{"formula": "non-crystalline SiBOxNy (Si:B = 83:17, O:N = 40:60)", "xc": "ML-r2SCAN+rVV10", "remark": "a learned potential made the glass", "elastic modulus [GPa]": 169}
{"formula": "non-crystalline Ge0.4Te0.46Se0.14", "xc": "ML-r2SCAN+rVV10", "remark": "a learned potential made the glass", "elastic modulus [GPa]": 23.9}
{"formula": "a-Fe0.67Hf0.15B0.18", "xc": "ML-r2SCAN meta-GGA", "remark": "a learned potential made the glass; the modulus is about 15% above a fully relaxed glass's", "elastic modulus [GPa]": 153}
{"formula": "amorphous Zn52Ga37Sn11 oxide", "xc": "ML-r2SCAN+rVV10", "remark": "a learned potential made the glass", "elastic modulus [GPa]": 104}
{"formula": "amorphous Si62B27P11 oxide", "xc": "ML-r2SCAN+rVV10", "remark": "a learned potential made the glass", "elastic modulus [GPa]": 50.0}
{"formula": "non-crystalline Ga0.23Ge0.37P0.12Se0.28", "xc": "ML-r2SCAN+rVV10", "remark": "a learned potential made the glass", "elastic modulus [GPa]": 62}
{"formula": "non-crystalline In0.18Ge0.14Te0.59Se0.09", "xc": "ML-r2SCAN+rVV10", "remark": "a learned potential made the glass", "elastic modulus [GPa]": 23.6}
{"formula": "non-crystalline Al0.54Ca0.27B0.12Si0.07O1.4", "xc": "ML-r2SCAN+rVV10", "remark": "a learned potential made the glass", "elastic modulus [GPa]": 91}
{"formula": "non-crystalline Sn0.63Mg0.16Ga0.15Hf0.06O1.765", "xc": "ML-r2SCAN+rVV10", "remark": "a learned potential made the glass", "elastic modulus [GPa]": 131}
{"formula": "non-crystalline Al0.49Zn0.34In0.17O1.33", "xc": "ML-r2SCAN+rVV10", "remark": "a learned potential made the glass", "elastic modulus [GPa]": 117}
{"formula": "non-crystalline Si0.67B0.23P0.1O1.935", "xc": "ML-r2SCAN+rVV10", "remark": "a learned potential made the glass", "elastic modulus [GPa]": 51.6}
{"formula": "amorphous Sr79Sn21 oxide", "xc": "ML-r2SCAN+rVV10", "remark": "a learned potential made the glass", "elastic modulus [GPa]": 61}
{"formula": "amorphous Fe55P34C11", "xc": "ML-r2SCAN meta-GGA", "remark": "a learned potential made the glass; the modulus is about 15% above a fully relaxed glass's", "elastic modulus [GPa]": 153}
{"formula": "amorphous Sb63Zn23Ga14 oxide", "xc": "ML-r2SCAN+rVV10", "remark": "a learned potential made the glass", "elastic modulus [GPa]": 96}
{"formula": "non-crystalline Hf0.54Y0.4Lu0.06O1.77", "xc": "ML-r2SCAN+rVV10", "remark": "a learned potential made the glass", "elastic modulus [GPa]": 132}
{"formula": "non-crystalline Sb0.3Se0.34S0.36", "xc": "ML-r2SCAN+rVV10", "remark": "a learned potential made the glass", "elastic modulus [GPa]": 19.1}